Estimated by a model fitted to DFT

Crystal  Functional  Remark  Work of interfacial separation [J m-2]
P63/mmc NiSb(10-11) on P6422 TaSi2(10-10)  ML-estimated r2SCAN+rVV10  -  3.2
cubic GaAs(111)B/wurtzite-stannite Cu2HgSiSe4(010) interface  ML-estimated r2SCAN+rVV10  -  0.5
cubic AlAs(110)/PbFCl-type LaSF(001) interface  ML-estimated r2SCAN+rVV10  -  0.5
hexagonal LiPd(10-10)/rhombohedral NaRhO2(0001) interface  ML-estimated r2SCAN+rVV10  this method failed a lab check: work of separation  0.8
Pm-3m ZrRu(110) on P4/nmm Ta2Se(001)  ML-estimated r2SCAN+rVV10  -  1.6
orthorhombic TiSi(001)/monoclinic MgMoO4(110) interface  ML-estimated r2SCAN+rVV10  this method failed a lab check: work of separation  0.7
face-centered cubic Al(111)/antiferroelectric PbZrO3(011) interface  ML-estimated r2SCAN+rVV10  this method failed a lab check: work of separation  1.3
hexagonal LiPd(10-10)/γ-KNO3(11-20) interface  ML-estimated r2SCAN+rVV10  this method failed a lab check: work of separation  0.7